A fitted model's guesses (not simulated directly):

We ran ML-r2SCAN+rVV10 on a LiZnP(110) [F-43m]/Sc2O3(100) [Ia-3] junction (remark: this method failed a lab check) and found that its work of separation is 1.36 J/m². When Fm-3m NiSi2(110) on I4/mmm MoSi2(001) is calculated with ML-r2SCAN+rVV10 (remark: this method failed a lab check), the work of separation is 2.52 J/m². When an In2O3(100) [Ia-3]/CsPbF3(100) [Pm-3m] junction is calculated with ML-r2SCAN+rVV10 (remark: this method failed a lab check), the work of separation is 1.24 J/m². When an YMg(111) [Pm-3m]/TiC(100) [Fm-3m] junction, fit 2 is calculated with ML-r2SCAN+rVV10 (remark: this method failed a lab check), the work of separation is 2.40 J/m².